# Estimates from a network trained on simulations for real and hypothetical materials (not simulated directly)

Compound & Symmetry & Functional & Minimum lattice thermal conductivity [W/(m K)] \\
\hline
CaSr$_3$N$_2$I$_2$ & R3m & ML-r²SCAN+rVV10 & 0.594 \\
MgVS2 & I-42d & ML-r²SCAN & 0.775 \\
As$_2$MnF$_6$ & Pmc2$_1$ & ML-r²SCAN & 0.519 \\
PbOsK$_3$N$_3$F$_{24}$ & P1 & ML-r²SCAN & 0.449 \\